Estimated by a model fitted to DFT

Task: estimate the ML-estimated r²SCAN+rVV10 result for Bi2In4S9(100) (P2_1/m) deposited on NaErS2(10-14) (R-3m).
Answer: work per unit area to separate the interface into two free surfaces 0.5 J/m^2

Task: estimate the ML-estimated r²SCAN+rVV10 result for HfN(100) (Fm-3m) deposited on Ni3Sn4(100) (C2/m).
Answer: work per unit area to separate the interface into two free surfaces 2.85 J/m^2